Estimates, from a fitted model

Columns: ML-estimated mean atomic volume [Å³/atom]; ML-estimated formation enthalpy [eV/atom]; ML-estimated Debye temperature [kelvins]; ML-estimated modulus of rigidity [gigapascals]
KCo(CO₃)(OH) | 11.75 -1.57 391 24.9
Fe₄Cu₃As₆O₂₄ | 12.16 -1.41 404 38.2
CaPd3S4 | 18.16 -0.88 282 29.4
CoH₄Pd₂S₂O₈ | 11.35 -1.10 311 18.5
DyNi₄P₂ | 13.03 -0.86 428 81
Pb₃S₄ | 26.0 -0.38 165 15.3
Sn₀.₉₁SeF₀.₀₉ | 26.6 -0.51 185 16.9
LiCaCuP₂O₁₁ | 13.41 -1.91 383 21.7
RbZr₂P₃O₁₂ | 14.55 -3.05 472 44.6
CaCu₂As₂ | 17.78 -0.58 281 31.0
ZrSnH₆S₆ | 18.04 -0.53 225 9.7
Sn₀.₀₅Pb₀.₉₅Br₂ | 30.6 -0.96 111 7.4
CsLa₃F₁₀ | 16.35 -4.25 295 29.5
SrDy₂ZnO₅ | 13.30 -3.28 408 71
NaSmSc₄Zn₂S₁₀ | 21.2 -1.87 333 31.5
NdFeSn₂ | 22.5 -0.49 247 34.9
FeSnIr₂ | 15.08 -0.19 254 70
Er2Ga2In6Te3Se12 | 28.7 -0.89 185 16.0
BaCa₄Fe₀.₈Co₁.₂N₄ | 18.76 -0.84 356 35.2
Mo₂O₈RbTb | 16.19 -2.52 275 22.0
KZnH2Se2ClO6 | 14.80 -1.27 268 15.2
Eu₁₆Al₁₀Au₃ (space group P-62m) | 29.4 -0.49 187 19.5
NdSi₁₂Os₄ | 14.87 -0.43 481 107
NiAg2Mo3O12F3 | 13.87 -1.60 268 19.5
SnCu(TaS₃)₂ | 20.2 -0.85 253 29.8
LaCu₅ | 15.86 -0.13 270 30.5
Ba₂HfPtS₆ | 24.0 -1.68 239 27.5
AsP2AuF12 | 15.74 -2.27 165 5.4
Nd₅S₃Br₉ | 28.4 -2.30 192 18.2
YK₃C₃O₉ | 14.31 -2.27 362 21.0
LiAlHg4H8Cl4 | 18.07 -0.50 137 6.3
DyNiMo2S8 | 19.61 -0.94 295 28.3